Values estimated by a neural network for real and hypothetical materials (not first-principles results)

Calculations on ErInWO6 (space group P42nm) with ML-r²SCAN yield a static dielectric constant ε0 of 24.5.